Neural-network predictions for real and hypothetical materials.

We ran ML-r2SCAN and r2SCAN+rVV10 on ordered Ba$_3$As$_{0.5}$P$_{1.5}$ (R3) and found that its total (electronic + ionic) dielectric constant is 13.5.